Calculated results with some random noise added

baddeleyite-type hafnium dioxide, Cu at an interstitial site complexed with Hf-site Mg; approximate HSE06 hybrid DFT; pair binding energy (positive = bound) for Mg_{Hf}^{0} + Cu_{i}^{2+} → (Mg_{Hf}–Cu_{i})^{2+}: 1.04 eV
4H-SiC in P63mc, S on C's site next to interstitial H; approximate HSE06 hybrid DFT; pair binding energy (positive = bound) for Fermi energy at the conduction band edge: 0.87 eV